ML-DFT (r2SCAN) gives ScFe2Pt9 (P4/mmm) a plasma energy ħω_p of 4.0 eV. ML-DFT (r2SCAN) predicts that Lu6Ir7Ga16 (Fm-3m) has a plasma energy ħω_p of 2.5 eV. ML-DFT (r2SCAN) predicts that MnPd7Be8 (Pm-3m) has a plasma energy ħω_p of 5.2 eV. ML-DFT (r2SCAN) gives Nb2Ni5Sn8Au (I4mm) a plasma energy ħω_p of 2.7 eV.